Surrogate-model predictions

estimated r²SCAN+rVV10 run on silver(100) (Fm-3m)/Sr4As2O(001) (I4/mmm) stack (remark: this method failed a lab check: work of separation) finished: work of separation = 0.93 J/m²
estimated r²SCAN+rVV10 run on Cmc21 WP2(010) on R-3c TeO3(10-11) (remark: this method failed a lab check: work of separation) finished: work of separation = 3.42 J/m²
estimated r²SCAN+rVV10 run on AuSn4(010) (Ccce)/ruthenium diantimonide (101) (Pnnm) stack (remark: this method failed a lab check: work of separation) finished: work of separation = 1.51 J/m²
estimated r²SCAN+rVV10 run on Co2FeAl(100) (Fm-3m)/lead zirconate (100) (Pbam) stack (remark: this method failed a lab check: work of separation) finished: work of separation = 1.08 J/m²
estimated r²SCAN+rVV10 run on iridium(111) (Fm-3m)/Nb5N6(10-12) (P63/mcm) stack finished: work of separation = 2.98 J/m²
estimated r²SCAN+rVV10 run on FeCo(110) (Pm-3m)/silver selenate (011) (Fddd) stack (remark: this method failed a lab check: work of separation) finished: work of separation = 2.45 J/m²
estimated r²SCAN+rVV10 run on zinc sulfide (100) (F-43m)/yttrium scandate (100) (Pnma) stack finished: work of separation = 0.97 J/m²
estimated r²SCAN+rVV10 run on titanium monoxide (001) (C2/m)/titanium aluminide (101) (P4/mmm) stack finished: work of separation = 2.56 J/m²
estimated r²SCAN+rVV10 run on tantalum nitride (10-11) (P-62m)/yttrium tantalate (001) (P2/c) stack (remark: this method failed a lab check: work of separation) finished: work of separation = 1.91 J/m²
estimated r²SCAN+rVV10 run on titanium diantimonide (101) (I4/mcm)/tantalum(100) (Im-3m) stack finished: work of separation = 3.27 J/m²
estimated r²SCAN+rVV10 run on NbRu(101) (P4/mmm)/copper indium telluride (110) (I-42d) stack (remark: this method failed a lab check: work of separation) finished: work of separation = 2.13 J/m²
estimated r²SCAN+rVV10 run on zirconium(0001) (P63/mmc)/ruthenium dioxide (100) (P42/mnm) stack finished: work of separation = 6.49 J/m²
estimated r²SCAN+rVV10 run on P63/mmc Ti2InN(0001) on Cmcm Y3Ge4(001) finished: work of separation = 3.48 J/m²
estimated r²SCAN+rVV10 run on Fm-3m Rb2S(110) on Pnma Ca2GeO4(010) finished: work of separation = 0.78 J/m²
estimated r²SCAN+rVV10 run on aluminum phosphide (100) (F-43m)/lanthanum oxysulfide (01-11) (P-3m1) stack finished: work of separation = 1.16 J/m²
estimated r²SCAN+rVV10 run on barium telluride (100) (Fm-3m)/aluminum nitride (10-10) (P63mc) stack finished: work of separation = 1.39 J/m²
estimated r²SCAN+rVV10 run on I4/mmm SrGa4(101) on P-3m1 Nd2O3(01-11) (remark: this method failed a lab check: work of separation) finished: work of separation = 1.11 J/m²
estimated r²SCAN+rVV10 run on corundum-structured alumina(0001) with a gallium(010) overlayer (remark: this method failed a lab check: a work of adhesion's change between two substrates) finished: work of separation = 0.92 J/m²
estimated r²SCAN+rVV10 run on Cmce Ga(111) on P4/mmm CoPt(100) finished: work of separation = 3.78 J/m²
estimated r²SCAN+rVV10 run on neodymium oxychloride (001) (P4/nmm)/lithium fluoride (100) (Fm-3m) stack finished: work of separation = 0.24 J/m²
estimated r²SCAN+rVV10 run on C2/m Ta2Te3(20-1) on P6422 TaSi2(10-11) finished: work of separation = 0.78 J/m²
estimated r²SCAN+rVV10 run on LiPd(10-10) (P-6m2)/palladium monosilicide (111) (Pnma) stack finished: work of separation = 3.53 J/m²
estimated r²SCAN+rVV10 run on iron monosilicide (100) (P213)/gold(I) bromide (001) (P42/ncm) stack finished: work of separation = 0.95 J/m²
estimated r²SCAN+rVV10 run on platinum silicide (210) with an iridium(001) overlayer (remark: this method has passed no lab check, and failed one on pairs that react) finished: work of separation = 3.85 J/m²